Surrogate-model predictions

ML-HSE06 run on diamond (C), O on C's site next to interstitial C (remark: shallow levels aren't counted) finished: transition level above valence band (0/-1) = 3.72 eV